Values estimated by a neural network for materials that may not exist (not calculations).

Ti₇GeO₁₆ (Pc) was studied in ML-r2SCANh, where its electronic part of the relative permittivity (ε_el) equals 5.79.

amorphous Ba₀.₇Si₀.₃O₁.₃ in contact with GaN was studied in ML-r2SCAN with hybrid band edges (remark: a learned potential made the glass; this method failed a lab check), where its conduction band offset (Ba₀.₇Si₀.₃O₁.₃ relative to GaN) equals 1.71 eV.